Estimates, from a fitted model

compound | ML-estimated thermal conductivity [W/(m K)]
GaBa3N3 is 1.52
LiCo0.98Nd0.02F4 is 3.43
BiK2RbBr6 is 0.362
Tb2Ti3N6 is 6.5
CrPr3Cl3O6 is 1.72
NiGdSb is 2.54
Cl12NP2Re is 1.08
K2S4O13 is 1.71
SnCu3P7 (P21/m) is 3.18
WO2.7F0.3 (Pm-3m) is 5.6
LiEr0.28Lu0.72F4 is 3.62
CdMg7Se8 is 1.92
CoMoSn is 8.2
Cu0.78In0.25Ga0.75Se2 is 2.60
Ge0.7Sn0.3 is 7.8
Ba3Fe2O12H12 is 1.56
Mg2BaAs2 is 4.95
PbBiSrO3F is 1.13
Mn3As10O22 is 2.09
MgIn2Te4 is 1.36
SBiBr0.7F0.3 is 0.79
Yb3Cr is 1.74
Cs2Ti0.12Pb0.88Cl6 is 0.52
BeFe1.9Cr0.1O4 is 8.5